ML-r²SCAN predicts that SrIn5Ga2 (Immm) has a single-crystal elastic constant C66 of 12.5 GPa. ML-r²SCAN predicts that Er2Hf3Mn2Al2Pb (P1, #1) has a single-crystal elastic constant C66 of 63.7 GPa. ML-r²SCAN predicts that ScNiIn2 (Cmcm, #63) has a single-crystal elastic constant C66 of 36.3 GPa. ML-r²SCAN predicts that Ca3Ti3AlGe4Pt (P2/m, #10) has a single-crystal elastic constant C66 of 61.3 GPa. ML-r2SCAN+rVV10 and r2SCAN predicts that Ag3VTe2S2 (Cmm2) has a single-crystal elastic constant C66 of 9.9 GPa. ML-r2SCAN+U gives Y2CuMnO6 (P21/c, #14) a single-crystal elastic constant C66 of 86.1 GPa. ML-r²SCAN gives Ca2SiN2 (Cmce, #64) a single-crystal elastic constant C66 of 47.7 GPa. ML-r2SCAN+rVV10 predicts that Ba2SiTe2Se2 (P21/m, #11) has a single-crystal elastic constant C66 of 14.0 GPa.